formula  functional  remark  result
double-layer PdS2  ML-r²SCAN+rVV10  this method failed a lab check  work of separation 0.40 J/m²
amorphous Si80Mg20 oxynitride with 26% N  ML-r²SCAN with HSE06's shift  a learned potential made the glass; this method failed a lab check  estimated Tauc gap 5.6 eV